Estimates, from a fitted model

For each compound: ML-estimated band gap [eV]; ML-estimated static dielectric constant; ML-estimated highest optical mode frequency [cm⁻¹]; ML-estimated Debye temperature [K]
Zn0.82Mg0.18O: 3.64 7.7 597 446
SrY₂Ti₃O₁₀: 3.34 91 823 576
monoclinic AlAuO₃ [No. 14]: 2.65 8.7 751 423
Y₀.₉₅Na₂.₀₇Nd₀.₀₅Ag₀.₉₂₈Cl₆: 4.65 7.9 279 202
B₄InH₂BrO₈: 4.79 6.7 2656 439
Cs₂LiNiCl₆: 1.98 6.3 341 173
SrNb₂Ge₄O₁₂: 3.34 16.2 923 393
Li₃WO₄F: 5.17 7.5 962 404
Lu₆ScTlO₁₁: 4.50 18.0 689 366
AgGa0.8In0.2Te2: 1.22 11.1 209 175
Ni0.9Fe0.1I2: 2.17 7.0 235 138
V0.88Dy0.12Br2: 2.58 5.9 277 172
cubic Mg₀.₄Ni₀.₆O [No. 216]: 4.04 10.3 509 688
HCa₂Ta₂.₈₅Nb₀.₁₅O₁₀: 3.97 43.9 1448 416
AlVO4: 3.34 8.3 1017 645
Sn0.92Ge0.08O2: 3.84 13.1 806 555
Sr₁₀B₆In₂GeS₂₄: 3.03 10.5 874 271
NaZn₂SbS₅: 2.42 11.0 393 247
SnS₁.₇₉Se₀.₂₁: 1.94 14.0 341 230
Co6MnO8: 1.86 13.1 594 494
SnAlTbO4: 3.28 17.1 772 397
Hg₀.₅₄Mn₀.₄₆Te: 0.85 18.7 176 140
YbBi₆Pb₈S₁₆Cl₅: 1.23 70 322 179
Mg(BSe₂)₂: 2.85 8.5 741 261